According to ML-r²SCAN, Na2W2O7 (space group P2_1/c, no. 14) has a mean electron effective mass of 1.49 m_e. At the ML-r²SCAN+rVV10 level, an Er2TeSe3O2(001) slab (space group P-1, no. 2) (from the bulk band edges) (remark: 4f levels left out) shows an ionization energy of 5.64 eV. According to ML-r²SCAN+rVV10, a Rb4Te2Se3S(20-21) slab (space group P321, no. 150) has a surface energy of 0.31 J/m2. At the ML model of a dielectric-dependent hybrid with spin–orbit coupling level, the SrSn0.25Zr0.75O3/BaTiO3 heterojunction, (001) orientation, at the in-plane lattice constant of SrSnO3 (remark: this method failed a lab check) shows an electron barrier from the first layer into the second of -2.30 eV.